Rough figures, taken from calculations and perturbed at random.

Within the approximate HSE06 hybrid DFT approximation, the association energy for Fermi level at the host's own trapped hole's level (positive = bound) for a complex of F incorporated on the O sublattice and Sc incorporated on the Ti sublattice in tetragonal strontium titanate (I4/mcm, no. 140) (remark: sensitive to the host's soft mode; the perfect host can distort, which the reference lacks) takes the value about -0.3 eV.
The approximate r2SCAN meta-GGA number for the E(impurity at interface) − E(impurity in bulk Ge) of In replacing Ge or Si at the interface between Ge and the Si(110) substrate (sheet concentration of 0.8×10¹⁴ atoms/cm²) is 0.01 eV.
For the trap level E_t − E_v (+1/0) for S on Si's site next to Sn on Si's site in diamond cubic Si (Fd-3m), the approximate r2SCAN meta-GGA value is about 0.83 eV.
Note on the Si0.5Ge0.5/Si(111) heterojunction with Bi on an interfacial Ge or Si site (sheet concentration of 1.95×10¹⁴ atoms/cm²) (remark: the alloy is an ordered stand-in): segregation energy E_seg from the Si0.5Ge0.5 interior with approximate r2SCAN meta-GGA is -0.03 eV.
Turning to YInO3(11-20)/CdGeAs2(100), the approximate r2SCAN+rVV10 with HSE06 band edges VBO (YInO3 relative to CdGeAs2) amounts to about -2.5 eV.
For Sr3SiO(100)/cubic CdS(110), approximate r2SCAN+rVV10 with HSE06 band edges gives the CBO (Sr3SiO relative to CdS) as about 0.62 eV.
With exchange and correlation described by approximate HSE06 hybrid DFT, the trap level E_t − E_v (0/−2) for Ga on Zr's site next to Y on Zr's site in monoclinic ZrO2 (P21/c) (remark: the host may rearrange around Ga_Zr–Y_Zr(0)) is about 1.82 eV.
Applied to a complex of Ca incorporated on the Al sublattice and Ge incorporated on the Al sublattice in sapphire (alumina), approximate HSE06 hybrid DFT gives the metastable trap level E_t − E_v (0/−1) as about 6.63 eV.
When a substitutional O impurity (As or P site) at the In0.5Ga0.5P/GaAs(001) interface (sheet concentration of 1.56×10¹⁴ atoms/cm²) is treated with approximate r2SCAN meta-GGA, the segregation energy E_seg from the In0.5Ga0.5P interior is about 0.0 eV.
Going by approximate HSE06 hybrid DFT, the association energy for Fermi energy at the conduction band edge (positive = bound) for a complex of Al incorporated on the Si sublattice and Al incorporated on the Si sublattice in 4H-silicon carbide (P6_3mc, no. 186) should be about 0.0 eV.
The approximate HSE06 hybrid DFT result for the migration barrier along [0 0 1] of interstitial Pd (Pd_i) diffusion in rutile tin dioxide (P4_2/mnm, no. 136, q = +2) is about 1.40 eV.
As for Se(10-10)/BaPdS2(010), the CBO (Se relative to BaPdS2) with approximate r2SCAN+rVV10 with HSE06 band edges comes out at about -0.14 eV.
